Surrogate-model predictions for known or invented materials.

PmMn2Ge2 (1 1 2) in I4/mmm by ML-RPBE => E_vac − EF 3.9 eV